# Surrogate-model predictions for possibly hypothetical materials

BaRh2Si2 (space group I4/mmm) by ML-r²SCAN → mean linear thermal expansion at 300 K 10.1 ppm/K
a-Ge38Te25S37 (at.%) by ML-r²SCAN (remark: a learned potential made the glass) → static dielectric constant 14.0
YSrNpO6 (space group P-3) by ML-HSE06 → predicted band gap 3.04 eV
hexagonal MgPd3Ga2 intermetallic (space group P6_3/mmc) by ML-r²SCAN → formation energy -0.67 eV per atom
rhombohedral Sr2NiRuZn6 intermetallic (space group R-3m) by ML-r²SCAN → plasma frequency 2.94 eV
trigonal TaNbRu intermetallic (space group P3m1) by ML-r²SCAN → bulk modulus 240 GPa
monoclinic CaPt2Bi2 intermetallic (space group P2_1/m), (001) surface by ML-r²SCAN+rVV10 → work function 4.01 eV
orthorhombic MgCr5Ni6 intermetallic (space group Immm) by ML-r²SCAN → formation energy 0.02 eV per atom
amorphous N93Ta7 oxynitride with 59% N by ML-r²SCAN+rVV10 (remark: a learned potential made the glass) → formation energy -0.72 eV/atom
Ag3AuSi (space group I41/amd) by ML-r²SCAN → shear modulus 25.9 GPa
Fr6Cs2KRb3Al4F24 (space group Fm-3m) by ML-r²SCAN, quasi-harmonic to first order → mean linear thermal expansion at 300 K by r2SCAN 27.3 10⁻⁶/K
largely disordered Ba3Ir/HfO2 interface, with 7 O/nm² at the interface by ML-r²SCAN (remark: a learned potential made the glass; this method failed a lab check) → effective work function 3.36 eV